Approximate values: calculated results with some random noise added.

Question: For migration of the Sn_Au–V_Au pair in fcc Au, what is the three-dimensional migration energy in approximate DFT (r2SCAN)? Answer: 0.6 eV.
The segregation energy E_seg from the InP interior for Ga- or In-site Mg at the In0.5Ga0.5As-on-InP(001) interface (0.72×10¹⁴ cm⁻²), according to approximate DFT (r2SCAN), is about -0.10 eV.
In the approximate hybrid DFT (HSE06) description of a silicon atom occupying a hafnium lattice site paired with a tungsten atom occupying a hafnium lattice site in ordered Hf0.5Zr0.5O2 (#7, ordered alloy phase), the transition level ε(+1/0) measured from the VBM is 3.92 eV.
Based on approximate r2SCAN+rVV10 with HSE06 band edges, the valence band discontinuity ΔE_v (positive if higher in GeTe) for the cubic GeTe(100)/NaBr(100) interface is estimated at 2.7 eV.
The short answer is that the approximate r2SCAN+rVV10 with HSE06 band edges conduction band discontinuity ΔE_c (positive if higher in GeI2) for a GeI2/BiTeBr van der Waals heterostructure is about 1.56 eV.
